Estimates, from a fitted model

For each compound: ML-estimated static permittivity; ML-estimated bulk modulus B [GPa]; ML-estimated highest phonon frequency [cm⁻¹]; ML-estimated room-temperature thermal conductivity [W/(m K)]; ML-estimated band gap [electronvolts]
Al₀.₅In₀.₅N, 10 170 745 27.5 2.9
Sm₁.₃₃Tm₀.₆₇Zr₂O₇, 32 170 793 1.53 4.8
Sr₂FeSi₂O₇, 9 100 1012 2.07 3.7
Cu₄BiB₃O₁₀, 9 68 1301 2.52 2.3
LiTaSiS₅, 20 32 603 1.64 2.0
BaNb₂Bi₂O₉, 180 90 848 1.30 3.4
Ba₃Ta₃InO₁₂, 29 120 860 1.32 4.1
Ca3Al3Si4H3O17, 8 130 1743 3.72 7.7
ScNiO₃, 22 200 620 6.0 0.68
Nd₃IO₄, 15 78 513 2.88 4.3
AgNb₀.₈₇O₃Ta₀.₁₃, 200 150 808 1.37 2.8
La₂P₃H₅O₁₀, 7.9 54 2113 2.57 7.4
RbNiPtF7, 4.8 37 621 1.72 3.1
MgNb₂TiO₈, 25 160 873 2.09 3.6
CuNiO₂, 11 150 596 10.9 1.7
cubic Mo₀.₉₂Se₀.₀₈O₀.₉₈ (Fm-3m), 22 200 615 4.95 0.9
Lu₂Te₀.₃S₂.₇, 14 68 328 2.09 2.4
Ca₂ScSi₂O₇, 11 130 1001 3.78 6.4
CaSr₀.₂₃Co₀.₆₉Al₀.₁₆Si₁.₉₂O₆, 8 120 1074 2.99 3.9
Pr₂Hf₂S₇, 26 80 378 1.00 1.5
Ba0.95Mg0.05O, 47 76 240 1.46 4.2
CaIrF5, 5.2 38 631 1.60 3.2
NaMgVS₄, 9 30 485 1.50 1.7
ZrTaYO6, 24 160 838 3.03 4.5
CaCo₃Sn₄O₁₂, 16 190 726 3.46 2.6
Zn₀.₆₁Mn₀.₄₅Fe₁.₁₄Zr₀.₈O₄, 17 160 713 3.04 2.1
Ca₄GdB₃Se₁₀, 12 41 773 1.00 2.4
Ba₄NdB₃O₁₀, 12 76 1285 1.43 5.3
MnAs₂O₂F₄, 7.1 26 797 1.30 4.2
Ba16Sr3ZrTe21, 12 33 145 1.47 2.5
Gd₂Ti₂Te₂O₅, 30 63 639 2.16 0.50
Ba2YNbCe0.008La0.008O6.032, 43 140 808 3.09 3.8